Machine-learning estimates, not calculations

Task: estimate the ML-predicted HSE06 result for Mg on Si's site next to a vacancy of Si in orthorhombic Si2N2O (remark: shallow levels aren't counted).
Answer: +1/0 level relative to the VBM 1.15 eV

Task: estimate the estimated HSE06 result for tungsten replacing a hafnium atom paired with zirconium at a hafnium site in o-HfO2 (Pca21).
Answer: binding energy evaluated at the host's own trapped hole's level 0.02 eV

Q: What does surrogate HSE06 give for a complex of substitutional S on the O sublattice and substitutional Si on the Zr sublattice in Hf0.5Zr0.5O2 in hafnia's polar orthorhombic form, with Hf and Zr in alternate (001) planes (remark: shallow levels aren't counted)?
A: The +4/+2 charge-state transition energy above the VBM is 1.94 eV.

Q: What does ML-predicted HSE06 give for Be on Al's site next to interstitial C in wurtzite AlN?
A: The E_B (neutral) is 3.34 eV.

Q: What does ML-estimated HSE06 give for a Ga atom occupying a Ti site beside a Ba_Ti substitution in anatase TiO2 (I41/amd)?
A: The complex binding energy with E_F at the conduction band's bottom is 0.06 eV.

Task: estimate the estimated HSE06 result for Sr substituting for C next to the N-on-C substitution in 4H-SiC.
Answer: binding energy (positive if they attract) (N_C(+1) + Sr_C(-2) → N_C–Sr_C(-1)) 1.4 eV

Task: estimate the ML-estimated HSE06 result for molybdenum at a gallium site beside calcium replacing a gallium atom in β-Ga2O3.
Answer: fixed-charge binding energy (q = +1) 0.91 eV

Task: estimate the ML-estimated HSE06 result for Al on In's site next to interstitial C in zinc-blende InP.
Answer: binding energy for E_F pinned at the conduction band's bottom 0.4 eV

Task: estimate the estimated HSE06 result for the Be_Ti substitutional defect in the first coordination shell of an extra N atom between lattice sites in tetragonal SrTiO3.
Answer: neutral complex dissociation energy 2.86 eV

Task: estimate the surrogate HSE06 result for Na substituting for Si with Se at a site normally held by N as its nearest neighbour in beta-Si3N4 (P63/m) (remark: shallow levels aren't counted).
Answer: ε(-1/-2) above the valence band maximum 2.19 eV

Task: estimate the ML-predicted HSE06 result for the Si_C substitutional defect adjacent to N at a site normally held by C in diamond (remark: shallow levels aren't counted).
Answer: (0/-1) level measured from the valence band maximum 4.3 eV

Task: estimate the ML-estimated HSE06 result for substitutional Cu on the B sublattice paired with a H_i interstitial in h-BN (P63/mmc) (remark: shallow levels aren't counted).
Answer: transition level above valence band (0/-1) 1.55 eV

Q: What does ML-HSE06 give for the P_Si-Li_i complex in silicon?
A: The E_B (neutral) is -0.01 eV.

Q: What does ML-predicted HSE06 give for the 1NN complex of substitutional Ta on the Al site with a single Si atom replacing O in α-Al2O3?
A: The binding energy (attraction positive) for Si_O(-1) + Ta_Al(+2) → Si_O–Ta_Al(+1) is 2.47 eV.

Task: estimate the estimated HSE06 result for the nearest-neighbour pair of Nb substituting for Zr and the Zr_i defect in monoclinic ZrO2 (remark: shallow levels aren't counted).
Answer: CBM-referenced depth of ε(+1/0) 0.87 eV

Q: What does surrogate HSE06 give for the nearest-neighbour pair of one C atom in place of a host O atom and Hf on the Ge sublattice in quartz-type GeO2?
A: The binding energy (attraction positive) for C_O(-1) + Hf_Ge(0) → C_O–Hf_Ge(-1) is 0 eV.

Task: estimate the surrogate HSE06 result for interstitial Co atoms [+1] in zinc-blende AlAs.
Answer: migration barrier 0.66 eV

Task: estimate the ML-predicted HSE06 result for the O interstitial with the In_O substitutional defect as its nearest neighbour in InGaZnO4 (P2/m) (an ordered alloy) (remark: shallow levels aren't counted).
Answer: +5/+3 level, VBM-referenced 0.52 eV

Q: What does ML-predicted HSE06 give for a K interstitial beside substitutional F on the O sublattice in α-quartz SiO2?
A: The stabilization energy of the pair in F_O(+1) + K_i(+1) → F_O–K_i(+2) is -0.86 eV.